Values estimated by a neural network for real and hypothetical materials (not first-principles results)

| Compound | Space group | Method | Shear modulus [GPa] |
|---|---|---|---|
| Al4BIn3N8 | No. 4 | ML-r2SCAN | 95 |
| intermetallic ScZn | No. 221 | ML-r2SCAN+rVV10 | 52 |
| cadmium zinc selenide (Cd3ZnSe4) | No. 215 | ML-r2SCAN | 17.8 |
| Ti2V2Sn2GeAs4 | Fm-3m | ML-r2SCAN | 50 |
| CuEr2Ga3InZn7 | No. 12 | ML-r2SCAN | 46.8 |
| CsNaCuPO4 | P212121 | ML-r2SCAN | 14.3 |
| intermetallic SrCaLa4 | No. 191 | ML-r2SCAN | 12.6 |
| bismuth magnesium selenide (Bi2MgSe4) | No. 227 | ML-r2SCAN+rVV10 | 15.1 |
| Al2As4MgSi | No. 121 | ML-r2SCAN | 37.8 |
| intermetallic Ti6CuGa | No. 156 | ML-r2SCAN | 51 |
| rubidium actinium manganese arsenide (Rb3AcMn3As4) | No. 5 | ML-r2SCAN+rVV10 | 18.0 |
| Rb3Si2GeBi3S12 | P1 | ML-r2SCAN+rVV10 | 12.1 |